Rough figures, taken from calculations and perturbed at random

monoclinic HfO2, Ba-N pair (Ba_Hf–N_O)
functional: approximate HSE06
remark: Ba_Hf–N_O(0) has rearranged away from the named sites; the host may rearrange around Ba_Hf–N_O(0); the host may rearrange around Ba_Hf(0)
binding energy (positive if they attract) (between neutral defects): 2.56 eV

α-Al2O3 in R-3c, #167, Ti-Y pair (Ti_Al–Y_Al)
functional: approximate HSE06
binding energy (positive if they attract) (Ti_Al(0) + Y_Al(0) → Ti_Al–Y_Al(0)): 0.03 eV

α-quartz SiO2 in P3221, #154, As-F pair (As_Si–F_O)
functional: approximate HSE06
binding energy (positive if they attract) (Fermi level at the conduction band's bottom): 0.69 eV